# Estimates from a network trained on simulations (not calculations)

ML-r2SCAN meta-GGA run on tetragonal Hg2SnSe4 (I-4) finished: electronic permittivity by r2SCAN = 9.6
ML-r2SCAN meta-GGA run on rhombohedral K6BaBr8 (R3m) finished: electronic permittivity by r2SCAN = 2.46
ML-r2SCAN meta-GGA run on triclinic Ca2Al3O6F (P-1) finished: electronic permittivity = 2.68
ML-r2SCAN meta-GGA run on cubic CsHfSiAg3Te6 (P-43m) finished: electronic permittivity by r2SCAN = 6.47
ML-r2SCAN+U run on monoclinic MnVSbO6 (P21/c) finished: electronic permittivity = 5.49
ML-HSE06 hybrid DFT run on monoclinic Ra3Mo2O9 (Cm) finished: electronic permittivity = 3.94
ML-r2SCAN meta-GGA run on orthorhombic Zr2O3Te (Pca21) finished: electronic permittivity = 7.51
ML-r2SCAN and r2SCAN+rVV10 run on Al6CoAg2Sb4Te4P2 (Cmc21) finished: electronic permittivity = 11.5
ML-HSE06 hybrid DFT run on hexagonal Zn2Ge3Bi2O10 (P63/m) finished: electronic permittivity = 3.95
ML-HSE06 hybrid DFT run on orthorhombic barium monoaluminate (P212121) finished: electronic permittivity = 2.82
ML-HSE06 hybrid DFT run on monoclinic PaO2F (P21/c) finished: electronic permittivity = 3.84
ML-r2SCAN meta-GGA run on rhombohedral ordered Cd0.5Zn0.5Se (R3) finished: electronic permittivity = 6.47
ML-HSE06 hybrid DFT run on orthorhombic SiN2 (Pmmn) finished: electronic permittivity = 4.48
ML-HSE06, on the structure from r2SCANh run on La2Ti2O5S2 (I4/mmm) finished: electronic permittivity in HSE06 = 5.63
ML-HSE06 hybrid DFT run on monoclinic CsKBi2O4 (C2) finished: electronic permittivity = 3.51
ML-r2SCAN meta-GGA run on tetragonal TaNbO5 (P4/n) finished: electronic permittivity = 4.58
ML-r2SCAN meta-GGA run on triclinic Bi7In8GaS24 (P1) finished: electronic permittivity by r2SCAN = 8.3
ML-HSE06 hybrid DFT run on monoclinic Sc11In3Mo4N18 (Cm) finished: electronic permittivity = 10.4
ML-r2SCAN and r2SCAN+rVV10 run on tetragonal Ni2GeSb4S10 (P42/mbc) finished: electronic permittivity = 10.0
ML-r2SCAN meta-GGA run on orthorhombic Ca4GePb7O12 (Pnma) finished: electronic permittivity = 5.03
ML-HSE06 hybrid DFT run on cubic ZnGa6SiAs8 (F-43m) finished: electronic permittivity = 10.8
ML-r2SCAN meta-GGA run on hexagonal Sc2Al2Cd4Au2S11 (P63/m) finished: electronic permittivity = 6.48
ML-HSE06, on the structure from r2SCAN+U run on monoclinic ScZn2O6 (Cm) finished: electronic permittivity in HSE06 = 3.49
ML-HSE06, on the structure from r2SCAN+U run on monoclinic iron(III) vanadate (C2/m) finished: electronic permittivity in HSE06 = 5.36
ML-HSE06 hybrid DFT run on orthorhombic Bi3InO6 (Cmc21) finished: electronic permittivity = 5.52
ML-r2SCAN meta-GGA run on rhombohedral Na9NpSc6Bi2S18 (R-3m) finished: electronic permittivity by r2SCAN = 6.03
ML-r2SCAN meta-GGA run on chalcopyrite BeSiP2 finished: electronic permittivity by r2SCAN = 8.5
ML-HSE06 hybrid DFT run on orthorhombic Ba2Mg(FeO3)2 (Pmm2) finished: electronic permittivity = 4.24
ML-HSE06 hybrid DFT run on tetragonal Ra2WO5 (I4mm) finished: electronic permittivity = 3.43
ML-r2SCAN meta-GGA run on orthorhombic Ga2TiO5 (Cmcm) finished: electronic permittivity = 4.43
ML-r2SCAN+U and HSE06 run on orthorhombic CaAl(SO4)(OF) (P212121) finished: electronic permittivity = 2.55
ML-r2SCAN and PBEsol run on monoclinic GaTa3O9 (C2/m) finished: electronic permittivity = 4.64